formula	symmetry	theory	modulus of elasticity in shear [GPa]
Ag2Se2O5	No. 46	ML-r²SCAN+rVV10	12
Na2ScAsSe4	No. 11	ML-r²SCAN	24
MgF3	No. 148	ML-r²SCAN	26
K6Na14MgCo18	No. 200	ML-r²SCAN	11
RbZn5Si8AsP3	C2/m	ML-r²SCAN	42
Ba2La2Y2O7S	Cmmm	ML-r²SCAN	43
Co7Zn	No. 187	ML-r²SCAN	81
CoV3(PO4)4	No. 89	ML-r²SCAN+U	62
La4Pd3Pt	No. 25	ML-r²SCAN	19
Cs2RaSiO4	No. 64	ML-r²SCAN	14
ZnGeO2	I-42d	ML-r²SCAN+rVV10	18
RhSeF	No. 12	ML-r²SCAN+rVV10	23
Y6TaNb4P5S5	No. 6	ML-r²SCAN	71
La2PtCu3In4	No. 115	ML-r²SCAN	23
HfZr3Tl12Ge4Pb4O26	I4mm	ML-r²SCAN	25
Nb3Os2Y3	P42/n	ML-r²SCAN	43
C24H24N2O2	No. 2	ML-r²SCAN+rVV10	6
PdTi2Te4	No. 12	ML-r²SCAN	29
Zn2HfO4	P-1	ML-r²SCAN+U+rVV10	50
RuP4	R-3m	ML-LDA	118
TiCoNiZn	No. 216	ML-r²SCAN	84
LaScN2	No. 4	ML-r²SCAN	41
Ca7Bi2SiO6	Ccce	ML-r²SCAN	37
Cs4K2Sr3U6O21	No. 2	ML-r²SCAN+U	40